In$_{0.8125}$Al$_{0.1875}$As$_{0.625}$P$_{0.375}$/Al$_{0.5}$Ga$_{0.5}$As$_{0.25}$Sb$_{0.75}$ heterostructure, (001) orientation, at the in-plane lattice constant of InAs
functional: ML-HSE06 with spin–orbit coupling
remark: this method failed a lab check
valence band offset E$_v$(In$_{0.8125}$Al$_{0.1875}$As$_{0.625}$P$_{0.375}$) − E$_v$(Al$_{0.5}$Ga$_{0.5}$As$_{0.25}$Sb$_{0.75}$): -0.44 eV

Mg$_5$RhPt$_4$ [P4/mmm]
functional: ML-r²SCAN
intrinsic resistivity at 300 K: 4.45 μΩ·cm

CoVO$_3$ [R3c]
functional: ML-r2SCAN+U
electron effective mass: 5.8 m₀

Na$_4$MoO$_5$ [P-1]
functional: ML-HSE06
high-frequency dielectric constant: 3.16